Machine-learning estimates, not calculations

Task: estimate the surrogate r2SCAN+rVV10 result for Pm-3m ScAl3(100) on P-6m2 NbN(10-12).
Answer: work of separation W$_{sep}$ 3.85 J/m^2

Q: What does surrogate r2SCAN+rVV10 give for Al$_4$C$_3$(0001) (R$\bar{3}$m) covered by LaPt$_2$(111) (Fd$\bar{3}$m) (remark: this method failed a lab check: work of separation)?
A: The work of separation W$_{sep}$ is 2.12 J/m^2.

Q: What does surrogate r2SCAN+rVV10 give for YPtSb(100) (F$\bar{4}$3m) covered by NaScO$_2$(10$\bar{1}$4) (R$\bar{3}$m)?
A: The work of separation W$_{sep}$ is 0.68 J/m^2.

Q: What does surrogate r2SCAN+rVV10 give for TiAl$_3$(001) (I4/mmm) covered by NdCd(100) (Pm$\bar{3}$m)?
A: The work of separation W$_{sep}$ is 3.1 J/m^2.

Task: estimate the surrogate r2SCAN+rVV10 result for WN(10$\bar{1}$2) (P$\bar{6}$m2) covered by LaCd(110) (Pm$\bar{3}$m).
Answer: work of separation W$_{sep}$ 2.99 J/m^2

Task: estimate the surrogate r2SCAN+rVV10 result for AlTi$_4$N$_3$(0001) (P6$_3$/mmc) covered by Pt$_2$Si(101) (I4/mmm).
Answer: work of separation W$_{sep}$ 4.54 J/m^2

Task: estimate the surrogate r2SCAN+rVV10 result for Pm-3m MgPd(100) on P42/mnm MnF2(100) (remark: this method failed a lab check: work of separation).
Answer: work of separation W$_{sep}$ 1.28 J/m^2

Task: estimate the surrogate r2SCAN+rVV10 result for NbGa$_3$(001) (I4/mmm) covered by TaB$_2$(0001) (P6/mmm).
Answer: work of separation W$_{sep}$ 4.92 J/m^2

Q: What does surrogate r2SCAN+rVV10 give for GaAsO$_4$(0001) (P3$_1$21) covered by YH$_2$(111) (Fm$\bar{3}$m) (remark: this method failed a lab check: work of separation)?
A: The work of separation W$_{sep}$ is 2.14 J/m^2.

Q: What does surrogate r2SCAN+rVV10 give for RbYS$_2$(0001) (R$\bar{3}$m) covered by CoAl(110) (Pm$\bar{3}$m) (remark: this method failed a lab check: work of separation)?
A: The work of separation W$_{sep}$ is 0.31 J/m^2.

Task: estimate the surrogate r2SCAN+rVV10 result for Fm-3m Yb(111) on Pm-3m YPt3(111).
Answer: work of separation W$_{sep}$ 3.08 J/m^2

Q: What does surrogate r2SCAN+rVV10 give for As$_2$Te$_3$(100) (C2/m) covered by TlAgTe(101) (Pnma)?
A: The work of separation W$_{sep}$ is 0.29 J/m^2.

Task: estimate the surrogate r2SCAN+rVV10 result for MoP(0001) (P$\bar{6}$m2) covered by V$_2$GaC(0001) (P6$_3$/mmc).
Answer: work of separation W$_{sep}$ 5.71 J/m^2

Task: estimate the surrogate r2SCAN+rVV10 result for Fd-3m YNi2(110) on I4/mmm Hf3Te2(001).
Answer: work of separation W$_{sep}$ 1.62 J/m^2

Task: estimate the surrogate r2SCAN+rVV10 result for SrS(100) (Fm$\bar{3}$m) covered by Y$_2$Ge$_2$O$_7$(001) (P4$_3$2$_1$2).
Answer: work of separation W$_{sep}$ 0.66 J/m^2

Task: estimate the surrogate r2SCAN+rVV10 result for Si$_2$N$_2$O(100) (Cmc2$_1$) covered by NaBiO$_3$(0001) (R$\bar{3}$).
Answer: work of separation W$_{sep}$ 0.53 J/m^2

Task: estimate the surrogate r2SCAN+rVV10 result for MoO$_2$(010) (P2$_1$/c) covered by Ni(111) (Fm$\bar{3}$m).
Answer: work of separation W$_{sep}$ 1.78 J/m^2

Task: estimate the surrogate r2SCAN+rVV10 result for SmSI(0001) (R$\bar{3}$m) covered by MgBe$_2$N$_2$(0001) (P$\bar{3}$m1).
Answer: work of separation W$_{sep}$ 0.23 J/m^2

Q: What does surrogate r2SCAN+rVV10 give for Mo$_2$GaC(0001) (P6$_3$/mmc) covered by Co$_2$MnGa(110) (Fm$\bar{3}$m)?
A: The work of separation W$_{sep}$ is 5 J/m^2.

Task: estimate the surrogate r2SCAN+rVV10 result for BaS(100) (Fm$\bar{3}$m) covered by V$_2$AlC(10$\bar{1}$0) (P6$_3$/mmc) (remark: this method failed a lab check: work of separation).
Answer: work of separation W$_{sep}$ 0.76 J/m^2

Task: estimate the surrogate r2SCAN+rVV10 result for Ta$_2$C(0001) (P$\bar{3}$m1) covered by CaAg(010) (Cmcm).
Answer: work of separation W$_{sep}$ 2.09 J/m^2

Task: estimate the surrogate r2SCAN+rVV10 result for the Y(0001)/Al$_2$O$_3$(0001) (corundum type) interface (remark: this method failed a lab check: a work of adhesion's change between two substrates).
Answer: work of separation W$_{sep}$ 2.07 J/m^2

Q: What does surrogate r2SCAN+rVV10 give for RbHoS$_2$(10$\bar{1}$4) (R$\bar{3}$m) covered by CoB(110) (Pnma) (remark: this method failed a lab check: work of separation)?
A: The work of separation W$_{sep}$ is 1.4 J/m^2.

Q: What does surrogate r2SCAN+rVV10 give for Ti$_2$AlC(0001) (P6$_3$/mmc) covered by Ta$_5$N$_6$(0001) (P6$_3$/mcm)?
A: The work of separation W$_{sep}$ is 2.63 J/m^2.